Calculated results with some random noise added

crystal  case  theory  remark  result
Hf0.5Zr0.5O2 in hafnia's polar orthorhombic form, with Hf and Zr in alternate (001) planes  nearest-neighbor pair of a Ga_Hf substitution and gallium in place of one hafnium atom  approximate HSE06  the host may rearrange around Ga_Hf–Ga_Hf(+1); a lower state of Ga_Hf–Ga_Hf(+1) may be missing; the host may rearrange around Ga_Hf(+1)  pair binding energy (Ga_Hf(0) + Ga_Hf(+1) → Ga_Hf–Ga_Hf(+1)) 1.5 eV
monoclinic HfO2  vacancy on the O sublattice with a vacant O site as its nearest neighbour  approximate HSE06  -  transition level above valence band (+2/+1) 3.6 eV
diamond  N on C's site next to interstitial C  approximate HSE06  -  ε(+1/0) above the valence band maximum 0.69 eV
α-Al2O3  one Cl atom in place of a host O atom with substitutional Hf on the Al site as its nearest neighbour  approximate HSE06  Cl_O–Hf_Al(0) has rearranged away from the named sites; the host may rearrange around Cl_O–Hf_Al(0)  transition level above valence band (+1/0) 6.56 eV